Rough figures, taken from calculations and perturbed at random

crystal, space group, case, method, ε(0/-1) above the valence band maximum [eV]
polar orthorhombic HfO2, Pca21, Y_Hf-Zr_Hf pair, approximate HSE06, 0.09